Surrogate-model predictions

We ran ML-estimated r2SCAN+rVV10 on BaCu₂Se₂(001) deposited on MnS(100) and found that its work of separation is 0.83 J/m².

When ScSe(100) deposited on HfTe₃(001) is calculated with ML-estimated r2SCAN+rVV10, the work of separation is 1.16 J/m².